ML estimates for possibly hypothetical materials:

AlAs0.1875Sb0.8125/Al0.75Ga0.25Sb heterostructure grown on GaSb(001)
functional: ML-HSE06 + spin-orbit coupling
remark: this method failed a lab check
hole barrier from AlAs0.1875Sb0.8125 into Al0.75Ga0.25Sb: -0.2 eV

a-SiO2/(Eu,Li)Ox/a-HfO2 (Eu:Li = 75:25 in the interlayer)
functional: ML-r²SCAN
remark: a learned potential made the glass; this method failed a lab check; the HfO2 is largely crystalline
threshold voltage shift: -0.58 V